Estimates, from a fitted model

Columns: ML-estimated band gap [eV]; ML-estimated formation enthalpy [eV atom⁻¹]; ML-estimated melting temperature T_m [kelvins]; ML-estimated Debye temperature θ_D [K]
AgAlSrS₃ 3.1, -1.5, 1310, 284
AgTbGeS4 2.6, -1.1, 1238, 248
Sr₂MnS₄ 1.3, -1.7, 1372, 274
Tm₂Ba₃P₄S₁₆ 3.3, -1.4, 1264, 242
TbGe₂IO₉ (No. 57) 3.7, -1.8, 1279, 370
MnH₄I₂O₂ 4.3, -1.0, 568, 184
AgGe₀.₀₆LaS₄Si₀.₉₄ 3.3, -1.3, 1366, 268
SnLiP 0.9, -0.44, 981, 313
Bi₄Co₃NaSe₂S₉ 0.68, -0.48, 1046, 217
EuHo₀.₂In₀.₈CuSe₃ 1.8, -1.3, 1259, 201
BeAl1.75Ga0.25O4 (Pnma) 8.3, -3.3, 2068, 967
CsIn₀.₉₄Al₀.₀₆Sn₂Se₆ 1.9, -0.70, 991, 155
Ba₁.₂Mn₀.₈As 0.58, -0.9, 1492, 197
SnFeSe3 (R-3) 0.8, -0.42, 1044, 188
Li₀.₉₅Zn₀.₀₅Ge₁.₉₇Ga₀.₀₃N₃ 3.8, -0.50, 1592, 633
RbSmGeS₃.₂₅Te₀.₇₅ 2.3, -1.4, 1243, 203